Output of a DFT surrogate for real and hypothetical materials

## Hf3Ir2 (space group R-3m)
ML-r2SCAN results
fractional change in magnetic moment per fractional change in volume: 1.44

## GaCrS<sub>3</sub> (space group Pnma, orthorhombic)
ML-r2SCAN results
fractional change in magnetic moment per fractional change in volume: 0.25

## Zr<sub>2</sub>Fe<sub>12</sub>Ga<sub>7</sub> (space group P-6, hexagonal)
ML-r2SCAN results
fractional change in magnetic moment per fractional change in volume: 0.86

## W<sub>4</sub>CrO<sub>8</sub> (space group C2/m, monoclinic)
ML-r2SCAN+U results
fractional change in magnetic moment per fractional change in volume: 0.48

## La<sub>6</sub>NiIr<sub>3</sub> (space group P2<sub>1</sub>/m, monoclinic)
ML-r2SCAN results
fractional change in magnetic moment per fractional change in volume: 1.98

## K5Sr2Co7Cu6O25 (space group Cmm2)
ML-r2SCAN+U results
fractional change in magnetic moment per fractional change in volume: 0.17

## GdV7Fe3B4O25 (space group P21)
ML-r2SCAN+U results
fractional change in magnetic moment per fractional change in volume: 0.14

## Sr<sub>4</sub>CrMoO<sub>8</sub> (space group C2/m, monoclinic)
ML-r2SCAN+U results
fractional change in magnetic moment per fractional change in volume: 0.30

## Al6V3Ni3Ru4 (space group P3m1)
ML-r2SCAN results
fractional change in magnetic moment per fractional change in volume: 3.22

## Bi1 Co2 Se6 Y1 (space group R3)
ML-r2SCAN+U results
fractional change in magnetic moment per fractional change in volume: 1.25

## ZnCoBSi<sub>2</sub> (space group I-4m2, tetragonal)
ML-r2SCAN results
fractional change in magnetic moment per fractional change in volume: 4.57

## BaCr<sub>2</sub>ReO<sub>6</sub> (space group P6<sub>3</sub>22, hexagonal)
ML-r2SCAN results
fractional change in magnetic moment per fractional change in volume: 0.24

## Al<sub>2</sub>Cd<sub>3</sub>In<sub>4</sub>Co<sub>3</sub>Tc (space group P2/m, monoclinic)
ML-r2SCAN results
fractional change in magnetic moment per fractional change in volume: 2.25

## Ti<sub>10</sub>Mn<sub>3</sub>Cu<sub>5</sub>Ru<sub>18</sub> (space group Cmmm, orthorhombic)
ML-r2SCAN results
fractional change in magnetic moment per fractional change in volume: 1.24

## Cu<sub>2</sub>NiSiS<sub>4</sub> (space group Fmm2, orthorhombic)
ML-r2SCAN results
fractional change in magnetic moment per fractional change in volume: 0.61

## Ta<sub>2</sub>CoAu (space group P4/nmm, tetragonal)
ML-r2SCAN results
fractional change in magnetic moment per fractional change in volume: 2.16

## Li<sub>2</sub>CaFeF<sub>7</sub> (space group Imma, orthorhombic)
ML-r2SCAN+U results
fractional change in magnetic moment per fractional change in volume: -0.01

## MoSe<sub>5</sub> (space group P2/m, monoclinic)
ML-r2SCAN+rVV10 results
fractional change in magnetic moment per fractional change in volume: 0.91

## CoAs<sub>2</sub>O<sub>6</sub> (space group P-31m, trigonal)
ML-r2SCAN+U results
fractional change in magnetic moment per fractional change in volume: -0.02

## EuPtGe (space group Pnma, orthorhombic)
ML-r2SCAN results
fractional change in magnetic moment per fractional change in volume: 0.04

## MgTi<sub>21</sub>Mo<sub>2</sub>Pd<sub>6</sub> (space group C2, monoclinic)
ML-r2SCAN results
fractional change in magnetic moment per fractional change in volume: 4.54

## Ti10CrSb4As (space group I422)
ML-r2SCAN results
fractional change in magnetic moment per fractional change in volume: 3.46

## Ti<sub>2</sub>Mn<sub>2</sub>B<sub>2</sub>ZnGa (space group P-4m2, tetragonal)
ML-r2SCAN results
fractional change in magnetic moment per fractional change in volume: 1.62

## SrAg(MoO<sub>3</sub>)<sub>2</sub> (space group C2/c, monoclinic)
ML-r2SCAN results
fractional change in magnetic moment per fractional change in volume: 0.27